Output of a DFT surrogate for known or invented materials (not first-principles results).

Compound	Symmetry	Method	rms band velocity at the Fermi level [×10⁵ m/s]
tetragonal Ba2FeAg3Ir4	P-4m2, No. 115	ML-r2SCAN meta-GGA	3.10
monoclinic Sr2YLaSe4	P2/m, No. 10	ML-r2SCAN meta-GGA	6.27
cubic Sc4Bi3	I-43d, No. 220	ML-r2SCAN meta-GGA	2.06
La4AuAsS2	P2/m	ML-r2SCAN+rVV10	3.01
orthorhombic VTa5Ir2	Pnna, No. 52	ML-r2SCAN meta-GGA	4.51
NbMn2Pt3	Cmmm	ML-r2SCAN meta-GGA	4.43
Hf2AlMg3	Amm2	ML-r2SCAN meta-GGA	3.83
orthorhombic Ni5PdZn6	Cmmm, No. 65	ML-r2SCAN meta-GGA	8.2
tetragonal HfRhAl5	P4/mmm, No. 123	ML-r2SCAN meta-GGA	7.85
Zr6Co3Ge3SbN2	P2	ML-r2SCAN meta-GGA	2.03
SrAl3As2	P6/mmm	ML-r2SCAN meta-GGA	7.06
monoclinic MgAl4GaAg2Hg	P2/m, No. 10	ML-r2SCAN meta-GGA	10.3
tetragonal Cu4CrSe5	P4/mmm, No. 123	ML-r2SCAN+rVV10	3.44
orthorhombic Hf2Mg2Sn	Cmmm, No. 65	ML-r2SCAN meta-GGA	4.89
monoclinic Y5CaBi6	C2/m, No. 12	ML-r2SCAN+rVV10	6.78
monoclinic TiZrCoAs	P2_1/m, No. 11	ML-r2SCAN meta-GGA	2.35